At the ML-HSE06 with spin–orbit coupling level, Si0.65625Ge0.34375/In0.25Ga0.75As0.75P0.25 on GaAs(001) (remark: this method failed a lab check) shows a conduction band offset (In0.25Ga0.75As0.75P0.25 relative to Si0.65625Ge0.34375) of 0.28 eV.
According to ML-HSE06 with spin–orbit coupling, the Ga0.75Al0.25P/GaP0.875As0.125 heterojunction, (001) orientation, at the in-plane lattice constant of AlAs0.25P0.75 (remark: this method failed a lab check) has a conduction band offset (GaAs0.125P0.875 relative to Al0.25Ga0.75P) of 0.15 eV.